ML estimates (not simulated directly)

A (8-3-52) slab of Mg3Mo4 (R-3) was studied in ML-r2SCAN+rVV10, where its surface energy equals 1.65 J/m².

Within ML-r2SCAN+U+rVV10 and HSE06, Cs3FeF5 (I4/mcm) is found to have a static dielectric constant of 8.5.

Within ML-r2SCAN, Sm3B2As4Pd2Pt4 (C2/m) is found to have a resistivity at 300 K of 65 μΩ cm.

Within ML-r2SCAN, Tl2F3 (C2/m) (remark: without LO-TO splitting) is found to have a highest zone-center phonon frequency of 373 cm⁻¹.

a-Si0.42Mg0.34Al0.24O1.54 was studied in an ML model of a learned potential, where its density equals 2.60 g/cm³.

Interstitial Nb in NbMoO4 (I41md) (in the growth that favours it most) was studied in ML-r2SCAN with HSE06 band edges (remark: further charges may be stable), where its formation energy with Fermi level in mid gap equals 1.99 eV.

Within ML-r2SCAN, a dilute Cu solute in Zr (P6/mmm) is found to have a heat of solution from its element of 0.56 eV.

Ra6Mg2ZnBi6 (Ama2) was studied in ML-r2SCAN, where its electronic permittivity by r2SCAN equals 10.9.

Within ML-r2SCAN, ordered Cs0.25RbNa0.75MgF4 (P-1) is found to have a mean electron effective mass of 0.52 electron masses.

ZrI2 (P63/mmc) was studied in ML-GW (G0W0@HSE06), where its predicted band gap equals 0.91 eV.

The (100) surface of La6Mg23Si (Fm-3m) was studied in ML-r2SCAN, where its adsorption energy of O by r2SCAN equals -2.97 eV.

Ba2AsBr (I41/amd) was studied in ML-HSEsol, where its predicted band gap equals 1.38 eV.

Ti6InGa2 (P42/mnm) was studied in ML-r2SCAN, where its predicted band gap equals 0.00 eV.

MnAs2F (C2) was studied in ML-HSE06, where its predicted band gap equals 0.00 eV.

Within ML-r2SCAN, amorphous Mg36S27Al19Ti18 oxide (remark: a learned potential made the glass) is found to have a formation energy of -2.84 eV/atom.

Sr2TaTi3Nb4O14 (P-6m2) was studied in ML-r2SCAN+U, where its formation energy equals -2.97 eV per atom.

Within ML-r2SCAN, an AuLu/Al2O3 gate stack (remark: a learned potential made the glass; this method failed a lab check) is found to have an effective work function of 3.51 eV.

amorphous Al55Te45 oxynitride with 29% N was studied in ML-r2SCAN+rVV10 (remark: a learned potential made the glass), where its formation energy equals -1.79 eV/atom.

MgV4O10 (P21) was studied in ML-QSGW, where its predicted band gap equals 3.78 eV.

The (001) surface of Hf2NiSi3 (Amm2) was studied in ML-r2SCAN, where its adsorption energy of H by r2SCAN equals -0.36 eV.

NaAs4O6Br (P6/mmm) (300 K) was studied in ML-r2SCAN+rVV10, where its isotopically pure lattice thermal conductivity equals 4.3 W/(m K).

Within ML-r2SCAN+rVV10, a (010) slab of KMnScS3 (Cmcm) is found to have a surface energy of 0.40 J/m².

Within ML-r2SCAN+rVV10 with HSE06 band edges, a film of TaS2 (0001) (P63/mmc) on HfO2 (001) (P42/nmc) (remark: this method failed a lab check) is found to have an electron barrier of 3.48 eV.

Within ML-HSE06 + spin-orbit coupling, In0.1875Al0.125Ga0.6875As/In0.4375Al0.5625As on InP(110) (remark: this method failed a lab check) is found to have a hole barrier from the first layer into the second of 0.31 eV.